Ca3Nb2O2(PO4)4 in P-1 | ML-r2SCAN | shear modulus 42.1 GPa
LaPa7O19 in R3m, O vacancy migration, ion charge: 2, path: the easiest | ML-r²SCAN on a learned potential's paths | migration barrier 0.64 eV
SrZrO3 in I4/mcm, In on O's site, in the growth that favours it most | ML-r²SCAN with HSE06 band edges (remark: further charges may be stable) | formation energy with Fermi level in mid gap 2.99 eV
SrRuTeO6 in P312, neutral O vacancy, O-rich | ML-r2SCAN | defect formation energy 2.84 eV
ScTi2Zn3 in P312 | ML-r2SCAN | energy of formation -0.25 eV per atom
Cd2Sn2GeTe3SeS in P3m1 | ML-r²SCAN and r²SCAN+rVV10 | electronic permittivity 15.0
K3Pb2US6 in C2/m, (001) surface | ML-r²SCAN+rVV10 | surface energy 0.44 J/m²
amorphous 48.6Al2O3·38.3Nb2O5·13.1SiO2 | ML-r²SCAN+rVV10 (remark: a learned potential made the glass) | Young's modulus 104 GPa
ScPt3 on Ge(110) | ML-r2SCAN | interface energy 0.28 J/m²
amorphous Ti51Ge20Se29 | ML-r²SCAN with HSE06's shift (remark: a learned potential made the glass; this method failed a lab check) | predicted Tauc gap 2.43 eV
Y2N in P-31m, Y vacancy migration, path: the easiest | ML-r²SCAN on a learned potential's paths | migration barrier 1.35 eV
BaSn2(110) surface in Fd-3m | ML-r2SCAN | surface energy 0.49 J/m²